# A fitted model's guesses (not first-principles results)

## cubic ErNiSb(110) grown on cubic ThSe(100)
ML-r²SCAN+rVV10 results
remark: this method failed a lab check
work of separation per unit area: 1.64 J m⁻²

## ErHfZnSi₂ [No. 25]
ML-r2SCAN results
compression modulus: 118 GPa

## ordered MnSn₀.₅Si₀.₅O₃ [No. 65]
ML-HSE06 results
ε_∞: 3.74

## melt-quenched amorphous SiC₀.₅₆₂ (mass density 2.476 g cm⁻³)
ML-r2SCAN results
remark: a learned potential made the glass
zero-frequency dielectric constant: 15.9

## Mg₃Zr₁₀Ti₂Ir₁₅ [No. 64]
ML-r2SCAN results
ρ(300 K): 25.9 μΩ cm

## melt-quenched amorphous Hf₂₅Ta₅.₅Si₁.₉O₆₇.₆
ML-r2SCAN results
remark: a learned potential made the glass
zero-frequency dielectric constant: 17.9

## tetragonal AlInP₂(112) [zincblende (110)] deposited on rhombohedral NaTlO₂(101̄4)
ML-r²SCAN+rVV10 with HSE06 band edges results
valence band offset of AlInP₂ with respect to NaTlO₂: 1.68 eV

## CaCo₂As₂(001) surface [No. 139]
ML-BEEF-vdW, on RPBE's structures results
adsorption energy ΔE_H calculated with the BEEF-vdW functional: 0.13 eV